Formula & Method & Remark & Gate threshold voltage shift [V] \\
\hline
(B,Lu)O$_x$-inserted amorphous SiO$_2$/HfO$_2$ (inserted cations: 75% B, 25% Lu) & ML-r2SCAN & a learned potential made the glass; this method failed a lab check; the HfO2 is largely crystalline & -0.185 \\
(Al,Ti)O$_x$-inserted amorphous SiO$_2$/HfO$_2$ at a cation dose of 10.9×10¹⁴ cm⁻² (50% Al, 50% Ti) & ML-r2SCAN & a learned potential made the glass; this method failed a lab check; the HfO2 is largely crystalline & 0.081 \\
(Li,Sr)O$_x$-inserted amorphous SiO$_2$/HfO$_2$ (inserted cations: 75% Li, 25% Sr) & ML-r2SCAN & a learned potential made the glass; this method failed a lab check; the HfO2 is largely crystalline & -0.965 \\
(Tb,La)O$_x$-inserted amorphous SiO$_2$/HfO$_2$ (inserted cations: 75% Tb, 25% La) & ML-r2SCAN & a learned potential made the glass; this method failed a lab check; the HfO2 is largely crystalline & -0.477 \\
(Gd,Ba)O$_x$-inserted amorphous SiO$_2$/HfO$_2$ (inserted cations: 75% Gd, 25% Ba) & ML-r2SCAN & a learned potential made the glass; this method failed a lab check; the HfO2 is largely crystalline & -0.748 \\
amorphous SiO$_2$/HfO$_2$ with a dipole layer of Gd oxide & ML-r2SCAN & a learned potential made the glass; this method failed a lab check; the HfO2 is largely crystalline & -0.446 \\
(Ge,Nd)O$_x$-inserted amorphous SiO$_2$/HfO$_2$ (inserted cations: 50% Ge, 50% Nd) & ML-r2SCAN & a learned potential made the glass; this method failed a lab check; the HfO2 is largely crystalline & -0.316 \\
(Sc,Ra)O$_x$-inserted amorphous SiO$_2$/HfO$_2$ (inserted cations: 75% Sc, 25% Ra) & ML-r2SCAN & a learned potential made the glass; this method failed a lab check; the HfO2 is largely crystalline & -0.479 \\
(Ti,P)O$_x$-inserted amorphous SiO$_2$/HfO$_2$ (inserted cations: 75% Ti, 25% P) & ML-r2SCAN & a learned potential made the glass; this method failed a lab check; the HfO2 is largely crystalline & -0.207 \\
amorphous SiO$_2$/HfO$_2$ with a dipole layer of Al oxide (10.9×10¹⁴ cations/cm²) & ML-r2SCAN & a learned potential made the glass; this method failed a lab check; the HfO2 is largely crystalline & 0.200 \\
(Pr,W)O$_x$-inserted amorphous SiO$_2$/HfO$_2$ (inserted cations: 50% Pr, 50% W) & ML-r2SCAN & a learned potential made the glass; this method failed a lab check; the HfO2 is largely crystalline & -0.383 \\
amorphous SiO$_2$/HfO$_2$ with a dipole layer of Zr oxide (3.6×10¹⁴ cations/cm²) & ML-r2SCAN & a learned potential made the glass; this method failed a lab check; the HfO2 is largely crystalline & -0.091 \\
(Dy,Ho)O$_x$-inserted amorphous SiO$_2$/HfO$_2$ (inserted cations: 75% Dy, 25% Ho) & ML-r2SCAN & a learned potential made the glass; this method failed a lab check; the HfO2 is largely crystalline & -0.374 \\
(Tm,Rb)O$_x$-inserted amorphous SiO$_2$/HfO$_2$ (inserted cations: 50% Tm, 50% Rb) & ML-r2SCAN & a learned potential made the glass; this method failed a lab check; the HfO2 is largely crystalline & -1.151 \\
amorphous SiO2/HfO2 with an oxide layer of 50% Ba and 50% Gd & ML-r2SCAN & a learned potential made the glass; this method failed a lab check; the HfO2 is largely crystalline & -0.970 \\
(Al,Ag)O$_x$-inserted amorphous SiO$_2$/HfO$_2$ (inserted cations: 75% Al, 25% Ag) & ML-r2SCAN & a learned potential made the glass; this method failed a lab check; the HfO2 is largely crystalline & -0.351 \\
amorphous SiO2/HfO2 with an oxide layer of Bi, at 3.6×10¹⁴ cations/cm² & ML-r2SCAN & a learned potential made the glass; this method failed a lab check; the HfO2 is largely crystalline & -0.719 \\
amorphous SiO2/HfO2 with an oxide layer of 50% Lu and 50% Rb & ML-r2SCAN & a learned potential made the glass; this method failed a lab check; the HfO2 is largely crystalline & -1.133 \\
amorphous SiO2/HfO2 with an oxide layer of 50% Ac and 50% Ca & ML-r2SCAN & a learned potential made the glass; this method failed a lab check; the HfO2 is largely crystalline & -0.766 \\
(Gd,W)O$_x$-inserted amorphous SiO$_2$/HfO$_2$ (inserted cations: 75% Gd, 25% W) & ML-r2SCAN & a learned potential made the glass; this method failed a lab check; the HfO2 is largely crystalline & -0.310 \\
amorphous SiO2/HfO2 with an oxide layer of 75% B and 25% Ba & ML-r2SCAN & a learned potential made the glass; this method failed a lab check; the HfO2 is largely crystalline & -0.684 \\
amorphous SiO$_2$/HfO$_2$ with a dipole layer of Cs oxide (3.6×10¹⁴ cations/cm²) & ML-r2SCAN & a learned potential made the glass; this method failed a lab check; the HfO2 is largely crystalline & -2.185 \\
amorphous SiO$_2$/HfO$_2$ with a dipole layer of Nb oxide (3.6×10¹⁴ cations/cm²) & ML-r2SCAN & a learned potential made the glass; this method failed a lab check; the HfO2 is largely crystalline & -0.238 \\
(La,Pa)O$_x$-inserted amorphous SiO$_2$/HfO$_2$ (inserted cations: 50% La, 50% Pa) & ML-r2SCAN & a learned potential made the glass; this method failed a lab check; the HfO2 is largely crystalline & -0.347 \\